Task: estimate the ML-r2SCAN result for TaIrAu2 (space group Pmma).
Answer: elastic constant (C12) 165 GPa

Task: estimate the ML-r2SCAN+rVV10 result for K4HgCdTe2 (space group R-3m) (at 300 K).
Answer: heat capacity weighted anharmonic linewidth percent of frequency 5.60

Task: estimate the ML-r2SCAN with HSE06 band edges result for magnesium at the yttrium position in YCuOSe (space group P4/nmm) (in the growth limit that most favours this defect) (remark: further charges may be stable).
Answer: formation energy with Fermi level at valence band top (charge 0) 1.45 eV

Q: What does ML-r2SCAN give for Gd2PdP2 (space group P6_3/mmc)?
A: The daylight through a 10 nm film is 35.3 %.